Surrogate-model predictions

Bi2OS2(001) grown on NaBr(100) | surrogate r²SCAN+rVV10 | interface separation energy 0.26 J/m2
Ba2HfS4(001) grown on Gd2Ti2O7(100) | surrogate r²SCAN+rVV10 | interface separation energy 0.8 J/m2
V3Sb(110) grown on CaF2(110) | surrogate r²SCAN+rVV10 (remark: this method failed a lab check: work of separation) | interface separation energy 1.59 J/m2
Fm-3m Au(100) on R-3m Bi2Se3(0001) | surrogate r²SCAN+rVV10 (remark: this method failed a lab check: work of separation) | interface separation energy 0.81 J/m2